ordered HfNI0.5Br0.5 (R3m), temp. 300 K by ML-r²SCAN => isotopically pure lattice thermal conductivity 10.9 W/(m K)
UCo (Cmcm) by ML-r²SCAN => formation energy -0.03 eV/atom